Estimates for ideal, clean interfaces

[ML-r2SCAN+rVV10] Pm-3m TiTc(111) on Fm-3m ScS(100): work of separation = 2.64 J m⁻²
[ML-r2SCAN+rVV10] film of YPt₃(111) on ThRh₃(111): work of separation = 4.04 J m⁻²
[ML-r2SCAN+rVV10] Fm-3m Cu(100) on Fm-3m MgSe(100) (remark: this method failed a lab check: work of separation): work of separation = 1.1 J m⁻²
[ML-r2SCAN+rVV10] Tl(0001) on Li2O(110) (antifluorite structure) (remark: this method failed a lab check: a work of adhesion's change between two substrates): work of separation = 0.53 J m⁻²
[ML-r2SCAN+rVV10] film of Ba₃As₁₄(010) on phosphorus pentoxide (100): work of separation = 0.42 J m⁻²
[ML-r2SCAN+rVV10] P42/mnm MoO2(100) on Pm-3m HfIr3(111): work of separation = 2.86 J m⁻²
[ML-r2SCAN+rVV10] film of manganese antimonide (10-10) on calcium peroxide (001) (remark: this method failed a lab check: work of separation): work of separation = 1.1 J m⁻²
[ML-r2SCAN+rVV10] Pnma Co2Si(100) on C2/m Ca3V2O8(100) (remark: this method failed a lab check: work of separation): work of separation = 1.6 J m⁻²
[ML-r2SCAN+rVV10] lithium(110) on a Ca-terminated orthorhombic perovskite-structured calcium titanate (010) substrate (remark: this method failed a lab check: a work of adhesion's change between two substrates): work of separation = 1.02 J m⁻²
[ML-r2SCAN+rVV10] film of Hf₃AlN(001) on titanium(10-11): work of separation = 4 J m⁻²
[ML-r2SCAN+rVV10] film of Pt₆Si₅(001) on neodymium phosphate (001) (remark: this method failed a lab check: work of separation): work of separation = 1.09 J m⁻²
[ML-r2SCAN+rVV10] film of Co₂FeAl(110) on ilmenite-type calcium stannate (10-14) (remark: this method failed a lab check: work of separation): work of separation = 1.76 J m⁻²
[ML-r2SCAN+rVV10] Fm-3m RbF(100) on I4/mcm RbN3(001): work of separation = 0.17 J m⁻²
[ML-r2SCAN+rVV10] film of tin(110) on titanium digermanide (010): work of separation = 1.52 J m⁻²
[ML-r2SCAN+rVV10] P6222 TaGe2(0001) on R-3m CaCN2(11-20) (remark: this method failed a lab check: work of separation): work of separation = 1.32 J m⁻²
[ML-r2SCAN+rVV10] film of Nb₃Au(110) on trinickel diselenide (01-12): work of separation = 3.61 J m⁻²